compound & space group & system & functional & remark & result \\
\hline
monoclinic SrGa$_{2}$As$_{2}$ & #10 & Se substitutional on As (Se$_{As}$) & ML-HSE & further charges may be stable & E(+/0) - E$_{VBM}$ 0.81 eV \\
In0.25Ga0.75As/Ge on Si(001) & - & - & ML-HSE06 + spin-orbit coupling & this method failed a lab check & barrier height for electrons going from In$_{0.25}$Ga$_{0.75}$As to Ge 0.20 eV \\